Formula & Space group & Case & Method & Remark & Result \\
\hline
Ti₂MnSnSe₄ & #121 & - & ML-r2SCAN+rVV10 & - & compression modulus 54 GPa \\
SrS (100) [Fm3̄m] covered by SrAl₄O₇ (001) [C2/c] & - & - & ML-r2SCAN+rVV10 & this method failed a lab check & separation work 0.96 J/m^2 \\
Sc₂CuO₄ & #130 & vacancy-mediated O self-diffusion, ion charge: -2, path: the easiest & ML-r2SCAN on a learned potential's paths & - & Em 0.62 eV \\
Cu₂CdGeS₄ (110) [Pmn2₁] covered by HfZrO₄ (001) [P2₁] [ferroelectric hafnia (100)] & - & - & ML-r2SCAN+rVV10 & this method failed a lab check & separation work 0.55 J/m^2 \\